Task: estimate the ML-r²SCAN result for orthorhombic Hf2ZnIn3 in No. 65.
Answer: ρ(300 K) 15.0 micro-ohm cm

Q: What does ML-GGA-PBEsol give for orthorhombic Hf3CuN in No. 63?
A: The ρ(300 K) is 51 micro-ohm cm.

Task: estimate the ML-r²SCAN result for tetragonal V2CrIrN in No. 123.
Answer: ρ(300 K) 32.2 micro-ohm cm

Q: What does ML-r²SCAN give for monoclinic Sc2Zr3N4 in No. 12?
A: The ρ(300 K) is 36.6 micro-ohm cm.

Task: estimate the ML-r²SCAN result for hexagonal TiOs3B8 in No. 194.
Answer: ρ(300 K) 12.9 micro-ohm cm

Q: What does ML-GGA-PBEsol give for monoclinic Fe2Pd8Ge in No. 12?
A: The ρ(300 K) is 16.9 micro-ohm cm.

Q: What does ML-r²SCAN give for hexagonal MgTa3N4 in No. 194?
A: The ρ(300 K) is 72 micro-ohm cm.

Task: estimate the ML-r²SCAN result for orthorhombic TiCu3Mo6Se14 in No. 62.
Answer: ρ(300 K) 204 micro-ohm cm

Q: What does ML-r²SCAN give for trigonal ordered Al1.5Ga2.5Zn5 in No. 164?
A: The ρ(300 K) is 12.3 micro-ohm cm.

Task: estimate the ML-PBEsol + SOC result for orthorhombic SrPdIn2 in No. 63.
Answer: ρ(300 K) 21.7 micro-ohm cm

Task: estimate the ML-r²SCAN result for orthorhombic EuSi in No. 63.
Answer: ρ(300 K) 37.5 micro-ohm cm

Q: What does ML-r²SCAN give for monoclinic SrMg3Cu in No. 11?
A: The ρ(300 K) is 18.3 micro-ohm cm.

Q: What does ML-r²SCAN give for tetragonal YAu2 in No. 139?
A: The ρ(300 K) is 10.2 micro-ohm cm.

Q: What does ML-PBEsol + SOC give for tetragonal ZrCuGe2 in No. 129?
A: The ρ(300 K) is 24.1 micro-ohm cm.

Task: estimate the ML-r²SCAN result for tetragonal Al8Sn in No. 139.
Answer: ρ(300 K) 4.9 micro-ohm cm

Q: What does ML-r²SCAN give for ScHfO2 in Pmmn?
A: The ρ(300 K) is 46.0 micro-ohm cm.

Task: estimate the ML-r²SCAN result for monoclinic TbZn2Ag5Au2 in No. 5.
Answer: ρ(300 K) 19.0 micro-ohm cm

Task: estimate the ML-GGA-PBEsol result for monoclinic Mg5Cu10Pt3 in No. 12.
Answer: ρ(300 K) 6.7 micro-ohm cm

Q: What does ML-r²SCAN give for tetragonal MgAlHf2N4 in No. 123?
A: The ρ(300 K) is 19.6 micro-ohm cm.

Q: What does ML-r²SCAN give for tetragonal La2F2In in No. 127?
A: The ρ(300 K) is 82 micro-ohm cm.

Task: estimate the ML-r²SCAN result for orthorhombic Hf2Rh3Sn5 in No. 36.
Answer: ρ(300 K) 64 micro-ohm cm

Task: estimate the ML-r²SCAN result for rhombohedral Hf2B2N in No. 166.
Answer: ρ(300 K) 11.5 micro-ohm cm

Q: What does ML-r²SCAN give for tetragonal YAu2InGa in No. 129?
A: The ρ(300 K) is 23.1 micro-ohm cm.

Q: What does ML-r²SCAN give for orthorhombic ZrCoC2 in No. 38?
A: The ρ(300 K) is 62 micro-ohm cm.